| crystal | symmetry | case | theory | remark | transition level below conduction band (+1/0) [eV] |
|---|---|---|---|---|---|
| calcium magnesium diphosphate | #2 | N_O | ML-HSE06 | further charges may be stable | 6.63 |
| gallium orthovanadate | #63 | Mo_V | ML-HSE06 | further charges may be stable | 0.98 |